Learned estimates of DFT results for materials that may not exist:

Compound  Symmetry  System  Theory  Ionization potential [eV]
Cs₂Si₂  Immm, No. 71  (001)-oriented surface  ML-DFT-r2SCAN  2.12
Hf₃Rb₂S₇  P6₃/m, No. 176  (0001)-oriented surface  ML-r²SCAN+rVV10  3.36